Estimated by a model fitted to DFT

| compound | method | work of separation [J/m2] |
|---|---|---|
| F-43m NiMnSb(111) on Fd-3m MgCu2(111) | ML-estimated r²SCAN+rVV10 | 2.83 |